Every entry in this file is a machine-learned estimate of what the listed functional would return, not a calculated or measured result. Some random noise has been added.

In ML-r2SCAN meta-GGA, the segregation energy associated with an extra Co atom between lattice sites at the junction of Pb and Si(111) (remark: an idealized interface) is -0.94 eV.
The ML-r2SCAN meta-GGA value of the segregation energy (minimum dopant energy over interface sites minus its energy within the semiconductor) for the Fe interstitial at the interface that Ge(100) forms with ScSi (CrB type) (remark: an idealized interface) is about -2.4 eV.
For Na at an interstitial site at an interface site in the Pd/Si(111) stack (remark: an idealized interface), we find the ML-r2SCAN meta-GGA interface segregation energy (lowest-energy interface site minus semiconductor bulk site) to be -1.9 eV.
This section concerns interstitial Ag bound to a vacancy decorated with three In on adjacent substitutional sites in diamond cubic Si (remark: all defects neutral), whose incremental interstitial binding energy in ML-HSE06 hybrid DFT is 2.4 eV.
For the pairwise binding energy for the nearest-neighbour configuration of Sn occupying one W site and an adsorbed Cu atom in 1L WSe₂ (remark: all defects neutral), the ML-HSE06 hybrid DFT value is about 1.8 eV.
The ML-HSE06 hybrid DFT binding energy (neutral pair from neutral constituents, positive if bound) for Re on Zn's site next to interstitial Mo in wurtzite ZnO (P63mc) is 3.39 eV.
For a vacancy decorated with three Al on adjacent substitutional sites in elemental silicon-I after capturing one Ti atom in an interstitial position, ML-HSE06 hybrid DFT gives the sequential binding energy (energy with which the preformed neutral cluster holds one further neutral interstitial) as 1.71 eV.
With the ML-HSE06 hybrid DFT functional, the binding energy (positive if they attract) (between neutral defects) for a substitutional fluorine impurity at the germanium site paired with a substitutional strontium impurity at the silicon site in zinc-blende Si0.5Ge0.5 (alloy in an ordered configuration) works out to 3.3 eV.
The entry for an interface holding B at a dose of 1.2e15 cm^-2 between TiN(001) and rock salt-type HfC(001) (remark: not checked against measurements) records the ML-r2SCAN meta-GGA work of adhesion (energy per area to part the interface into relaxed surfaces, leaving the impurity where the energy is lower) as 1.3 J m-2.
